At the ML-r²SCAN level, AgNi4Se8 in F-43m shows a room-temperature resistivity of 73 μΩ-cm.

At the ML-r²SCAN+rVV10 level, Ni(001) on IrO2(101) (rutile structure) (remark: this method failed a lab check) shows an interfacial work of separation of 3.37 J/m².

According to ML-r²SCAN+rVV10, the (10$\bar{1}$) facet of C$_{16}$H$_{6}$O$_{8}$Zn$_{2}$ in C2/c, monoclinic has a specific surface energy of 0.28 J/m².

At the ML-r²SCAN+rVV10 with HSE06 band edges level, Pm-3m TaIr3(110) on Ia-3 Tm2O3(110) (remark: this method failed a lab check; 4f levels left out) shows an n-type barrier height of 1.74 eV.

According to ML-r²SCAN, Ni$_{6}$Ga$_{2}$ZnSc$_{8}$Ba$_{4}$ in P222$_{1}$, orthorhombic has a predicted band gap of 0.00 eV.

At the ML-r²SCAN level, silicon yttrium scandium oxynitride glass (Si$_{0.69}$Y$_{0.23}$Sc$_{0.08}$O$_{1.71}$N$_{0.09}$) (remark: a learned potential made the glass) shows a predicted electronic band gap taking tail states into account of 4.14 eV.

At the ML-r²SCAN with HSE06 band edges level, a niobium dopant on a titanium site in Sn$_{7}$Ti$_{3}$O$_{20}$ in Cmmm, orthorhombic (remark: further charges may be stable) shows a (+1/0) defect level above the top of the valence band of 2.95 eV.

At the ML-r²SCAN level, the (100) surface of LaInPd3SeO12 in Pna21 shows an IP of 6.56 eV.